Estimates for ideal, clean interfaces

ML-predicted r2SCAN+rVV10 predicts that full-Heusler Co2MnGe(110) on a tetragonal MgH2(110) substrate (remark: this method failed a lab check: work of separation) has a work of separation of 1.49 J/m².
ML-predicted r2SCAN+rVV10 predicts that tetragonal CuAl2(101) on a hexagonal Pt2Ge(10-10) substrate has a work of separation of 3.47 J/m².
ML-predicted r2SCAN+rVV10 gives P63/mmc GaS(0001) on Fd-3m Ge(111) a work of separation of 0.34 J/m².
ML-predicted r2SCAN+rVV10 gives cubic SrMg(100) on an orthorhombic Pb2OClF(010) substrate (remark: this method failed a lab check: work of separation) a work of separation of 0.75 J/m².
ML-predicted r2SCAN+rVV10 gives Li(110)/NiSi(111) (MnP structure) (remark: this method has passed no lab check, and failed one on pairs that react) a work of separation of 2.21 J/m².
ML-predicted r2SCAN+rVV10 predicts that cubic HfW2(100) on a cubic HoTl(110) substrate has a work of separation of 3.51 J/m².
ML-predicted r2SCAN+rVV10 predicts that P6/mmm BaAg5(11-21) on Im-3m Nb(110) has a work of separation of 2.34 J/m².
ML-predicted r2SCAN+rVV10 gives trigonal PtSe2(0001) on a trigonal AlPO4(0001) substrate (remark: this method failed a lab check: work of separation) a work of separation of 0.32 J/m².
ML-predicted r2SCAN+rVV10 gives body-centered cubic Ta(100) on a cubic Ir(100) substrate a work of separation of 6.1 J/m².
ML-predicted r2SCAN+rVV10 predicts that Fd-3m Si(110) on Pnma SrH2(100) has a work of separation of 1.71 J/m².
ML-predicted r2SCAN+rVV10 gives CsCl-type HoMg(100) on a trigonal Rb2PtC2(10-10) substrate (remark: this method failed a lab check: work of separation) a work of separation of 0.69 J/m².
ML-predicted r2SCAN+rVV10 predicts that hexagonal PbI2(0001) on a cubic AlP(111)B substrate has a work of separation of 0.21 J/m².
ML-predicted r2SCAN+rVV10 predicts that P21/m Pt6Si5(001) on P21/m Ir4Si5(10-1) has a work of separation of 3.12 J/m².
ML-predicted r2SCAN+rVV10 predicts that orthorhombic Cu2SnTe3(101) on a cubic ZrMo2(100) substrate has a work of separation of 2.93 J/m².
ML-predicted r2SCAN+rVV10 predicts that hexagonal WC(10-10) on a rutile-type RuO2(100) substrate has a work of separation of 2.54 J/m².
ML-predicted r2SCAN+rVV10 gives D8m W5Si3(100) on a cubic LiZn(100) substrate a work of separation of 2.17 J/m².